Ba0.5Ca0.5Sn0.5Hf0.5O3/AgTaO3 heterojunction on a (001) SrTiO3 substrate
functional: an ML model of a dielectric-dependent hybrid + SOC
remark: this method failed a lab check
band offset VBM(first layer) − VBM(second layer): -1.2 eV

Ba0.5Pb0.5TiO3/K0.5Ag0.5TaO3 heterojunction on a (001) LSAT substrate
functional: an ML model of a dielectric-dependent hybrid + SOC
remark: this method failed a lab check
band offset VBM(first layer) − VBM(second layer): 0.8 eV

β-AlIn0.25Ga0.75O3/β-Al1.25In0.25Ga0.5O3 heterojunction on a (−201) β-Ga2O3 substrate
functional: an ML model of a dielectric-dependent hybrid + SOC
remark: this method failed a lab check
band offset VBM(first layer) − VBM(second layer): 0.1 eV

PbHfO3/K0.5Na0.5Ta0.5Sb0.5O3 heterojunction on a (001) KNbO3 substrate
functional: an ML model of a dielectric-dependent hybrid + SOC
remark: this method failed a lab check
band offset VBM(first layer) − VBM(second layer): 1.2 eV

BaTiO3/PbSnO3 heterojunction on a (001) KTaO3 substrate
functional: an ML model of a dielectric-dependent hybrid + SOC
remark: this method failed a lab check
band offset VBM(first layer) − VBM(second layer): -0.2 eV

NaTaO3/PbHf0.75Ti0.25O3 heterojunction on a (001) SrZr0.25Hf0.75O3 substrate
functional: an ML model of a dielectric-dependent hybrid + SOC
remark: this method failed a lab check
band offset VBM(first layer) − VBM(second layer): -0.8 eV

Y0.5Bi0.5ScO3/PbTiO3 heterojunction on a (001) NdGaO3 substrate
functional: an ML model of a dielectric-dependent hybrid + SOC
remark: this method failed a lab check
band offset VBM(first layer) − VBM(second layer): -0.1 eV

SrZrO3/KNbO3 on KTaO3(001)
functional: an ML model of a dielectric-dependent hybrid + SOC
remark: this method failed a lab check
band offset VBM(first layer) − VBM(second layer): -0.4 eV

K0.5Ag0.5SbO3/KTaO3 heterojunction on a (001) PbHfO3 substrate
functional: an ML model of a dielectric-dependent hybrid + SOC
remark: this method failed a lab check
band offset VBM(first layer) − VBM(second layer): 0.4 eV

Ba0.5Ca0.5Hf0.25Ti0.75O3/KTaO3 heterojunction on a (001) K0.5Ag0.5TaO3 substrate
functional: an ML model of a dielectric-dependent hybrid + SOC
remark: this method failed a lab check
band offset VBM(first layer) − VBM(second layer): 0.2 eV

BaSnO3/SrHfO3 heterojunction on a (001) LaAl0.5Ga0.5O3 substrate
functional: an ML model of a dielectric-dependent hybrid + SOC
remark: this method failed a lab check
band offset VBM(first layer) − VBM(second layer): -0.3 eV

BaSnO3/KTaO3 heterojunction on a (001) LaScO3 substrate
functional: an ML model of a dielectric-dependent hybrid + SOC
remark: this method failed a lab check
band offset VBM(first layer) − VBM(second layer): -0.4 eV

β-Al0.75Ga1.25O3/β-Al1.5In0.5O3 heterojunction on a (010) β-Al1.25Ga0.75O3 substrate
functional: an ML model of a dielectric-dependent hybrid + SOC
remark: this method failed a lab check
band offset VBM(first layer) − VBM(second layer): 0.2 eV

KNb0.75Sb0.25O3/BaTiO3 heterojunction on a (001) PbTiO3 substrate
functional: an ML model of a dielectric-dependent hybrid + SOC
remark: this method failed a lab check
band offset VBM(first layer) − VBM(second layer): -0.6 eV

PbZr0.5Ti0.5O3/AgTaO3 heterojunction on a (001) KTaO3 substrate
functional: an ML model of a dielectric-dependent hybrid + SOC
remark: this method failed a lab check
band offset VBM(first layer) − VBM(second layer): 0.4 eV

K0.5Na0.5NbO3/PbHf0.25Ge0.75O3 on CaTiO3(001)
functional: an ML model of a dielectric-dependent hybrid + SOC
remark: this method failed a lab check
band offset VBM(first layer) − VBM(second layer): -1.0 eV

β-Al1.25In0.5Ga0.25O3/β-Al0.5Ga1.5O3 heterojunction on a (−201) β-In0.25Ga1.75O3 substrate
functional: an ML model of a dielectric-dependent hybrid + SOC
remark: this method failed a lab check
band offset VBM(first layer) − VBM(second layer): 0.0 eV

KTa0.75Nb0.25O3/Sr0.5Pb0.5TiO3 heterojunction on a (001) Sr0.5Pb0.5TiO3 substrate
functional: an ML model of a dielectric-dependent hybrid + SOC
remark: this method failed a lab check
band offset VBM(first layer) − VBM(second layer): -1.2 eV

SrSn0.75Ge0.25O3/AgSbO3 heterojunction on a (001) PbTiO3 substrate
functional: an ML model of a dielectric-dependent hybrid + SOC
remark: this method failed a lab check
band offset VBM(first layer) − VBM(second layer): -1.1 eV

NaTaO3/BaZrO3 heterojunction on a (001) GdScO3 substrate
functional: an ML model of a dielectric-dependent hybrid + SOC
remark: this method failed a lab check
band offset VBM(first layer) − VBM(second layer): 0.1 eV

PbHf0.5Sn0.5O3/AgTaO3 heterojunction on a (001) LaLuO3 substrate
functional: an ML model of a dielectric-dependent hybrid + SOC
remark: this method failed a lab check
band offset VBM(first layer) − VBM(second layer): 0.0 eV

KTaO3/NaSbO3 heterojunction on a (001) GdScO3 substrate
functional: an ML model of a dielectric-dependent hybrid + SOC
remark: this method failed a lab check
band offset VBM(first layer) − VBM(second layer): 0.4 eV

Ca0.5Pb0.5HfO3/CaZrO3 heterojunction on a (001) SrGeO3 substrate
functional: an ML model of a dielectric-dependent hybrid + SOC
remark: this method failed a lab check
band offset VBM(first layer) − VBM(second layer): 1.5 eV

AgNbO3/KTaO3 on NdScO3(001)
functional: an ML model of a dielectric-dependent hybrid + SOC
remark: this method failed a lab check
band offset VBM(first layer) − VBM(second layer): 0.8 eV